Neural-network predictions for real and hypothetical materials:

Within an ML model of a dielectric-dependent hybrid + spin-orbit coupling, β-In0.5Ga1.5O3/β-Ga2O3 on β-Al0.5Ga1.5O3(010) (remark: this method failed a lab check) is found to have a ΔE_c (β-Ga2O3 relative to β-In0.5Ga1.5O3) of 0.55 eV.
MgSc2Te4 (R-3m, no. 166) was studied in ML-DFT-HSE06, where its electronic contribution to the dielectric constant equals 8.5.
Y3MgZn2Sn (Pmm2, no. 25) was studied in ML-DFT-r2SCAN, where its intraband plasma frequency equals 3.01 eV.
Within ML-r2SCAN+rVV10 with HSE06 band edges, tetragonal BaTiO3(100) with a trirutile ZnSb2O6(100) overlayer is found to have a ΔE_v (ZnSb2O6 relative to BaTiO3) of -1.06 eV.
NaCa3SbO6 (R-3c, no. 167) was studied in ML-DFT-r2SCAN (remark: without LO-TO splitting), where its maximum zone-center phonon frequency (no LO-TO splitting) equals 680 cm-1.
The (110) facet of magnesium silicon arsenide (I-42d, no. 122) was studied in ML-RPBE, where its RPBE adsorption energy of H equals 0.13 eV.
Within ML-r2SCAN+rVV10, cubic SrMg(110) covered by cubic LaRh2(110) (remark: this method failed a lab check) is found to have a work of separation per unit area of 2.44 J/m².
the Zn(0001)–1L Bi2Te3 interface was studied in ML-r2SCAN+rVV10, where its rigid work of separation equals 0.45 J/m².
Within ML-DFT-HSE06, the (100) facet of Li2EuGeS4 (I-42m, no. 121) (from the bulk band edges) is found to have an E_vac − E_VBM of 6.04 eV.
The (010) facet of Ca2Mg (Fddd, no. 70) was studied in ML-DFT-r2SCAN, where its γ_surf equals 0.59 J/m².
Within ML-DFT-r2SCAN, Nd4C3O4 (P-1, no. 2) is found to have an E_form of -2.24 eV/atom.
Ga0.4375Al0.5625N/In0.1875Al0.5Ga0.3125N, strained to In0.1875Al0.8125N (10−10) was studied in ML-HSE06 + spin-orbit coupling (remark: this method failed a lab check), where its ΔE_c (In0.1875Al0.5Ga0.3125N relative to Al0.5625Ga0.4375N) equals -0.61 eV.